Surrogate-model predictions

ML-r²SCAN+rVV10 run on P63/mmc Zr(0001) on I4/mmm WSi2(001) finished: interface separation energy = 4.44 J/m2
ML-r²SCAN+rVV10 run on orthorhombic GeSe(100) grown on trigonal ZrSe2(0001) finished: interface separation energy = 0.34 J/m2
ML-r²SCAN+rVV10 run on rutile-type RuO2(101) grown on tetragonal TlInTe2(110) (remark: this method failed a lab check: work of separation) finished: interface separation energy = 0.95 J/m2
ML-r²SCAN+rVV10 run on hexagonal MnSb(10-10) grown on hexagonal BeO(11-20) (remark: this method failed a lab check: work of separation) finished: interface separation energy = 0.22 J/m2
ML-r²SCAN+rVV10 run on I41/amd BaCu2O2(100) on R-3 La4Ti3O12(0001) finished: interface separation energy = 1.33 J/m2
ML-r²SCAN+rVV10 run on B2 NdCd(111) grown on cubic YMg(110) finished: interface separation energy = 1.83 J/m2
ML-r²SCAN+rVV10 run on F-43m InP(100) on Pa-3 ZnSe2(100) finished: interface separation energy = 0.69 J/m2
ML-r²SCAN+rVV10 run on cubic ZrRh3(100) grown on hexagonal TiB2(10-12) finished: interface separation energy = 5.23 J/m2